formula & space group & case & theory & remark & result \\
\hline
P63/mmc Ti(10-10) on C2/m NbAs2(10-1), fit 3 & - & - & ML-r2SCAN+rVV10 & this method failed a lab check & separation work 3.52 J/m2 \\
CoMnAl₄ & P4/mmm, no. 123 & - & ML-DFT (r2SCAN) & - & plasma energy 2.61 eV \\
TlSi₂SbO₈ & Cmmm, no. 65 & - & ML-DFT (r2SCAN) & - & electron effective mass 0.34 m_0 \\
Sb2OSe2 & C2/m & (111) surface & ML-DFT (r2SCAN) & - & surface energy γ 0.17 J/m2 \\